Estimates for ideal, clean interfaces

Fm-3m YSb(100) on R-3m BaGeF6(11-20); ML-estimated r2SCAN+rVV10 (remark: this method failed a lab check: work of separation); work of separation 0.41 J/m²
GaSe(0001) [P6₃/mmc] on HfSe₂(0001) [P3̄m1]; ML-estimated r2SCAN+rVV10; work of separation 0.29 J/m²
P63/mmc Cr2AlC(0001) on Fmmm Cs2P3(001); ML-estimated r2SCAN+rVV10 (remark: this method failed a lab check: work of separation); work of separation 0.66 J/m²
Au(100) [Fm3̄m] on SrO(100) [Fm3̄m]; ML-estimated r2SCAN+rVV10 (remark: this method failed a lab check: work of separation); work of separation 0.9 J/m²
RhSi(110) [P2₁3] on Ca₃SnO(110) [Pm3̄m]; ML-estimated r2SCAN+rVV10 (remark: this method failed a lab check: work of separation); work of separation 1.95 J/m²
CsF(100) [Fm3̄m] on RbSmS₂(0001) [R3̄m]; ML-estimated r2SCAN+rVV10; work of separation 0.23 J/m²
Au(111) [Fm3̄m] on Pd₃Te₂(021) [Cmcm]; ML-estimated r2SCAN+rVV10; work of separation 1.82 J/m²
ZrB₂(112̄0) [P6/mmm] on NaI(110) [Fm3̄m]; ML-estimated r2SCAN+rVV10 (remark: this method failed a lab check: work of separation); work of separation 0.78 J/m²
LaZn₅(0001) [P6/mmm] on LaNi₂(111) [Fd3̄m]; ML-estimated r2SCAN+rVV10; work of separation 3.07 J/m²
P-6m2 WN(10-10) on P6/mmm TaB2(10-11); ML-estimated r2SCAN+rVV10; work of separation 1.76 J/m²
4H-structured SiC(101̄0)–Pb(001) interface; ML-estimated r2SCAN+rVV10 (remark: this method failed its lab check); work of separation 1.71 J/m²
VTc(111) [Pm3̄m] on KBrO₃(112̄0) [R3m]; ML-estimated r2SCAN+rVV10 (remark: this method failed a lab check: work of separation); work of separation 5.33 J/m²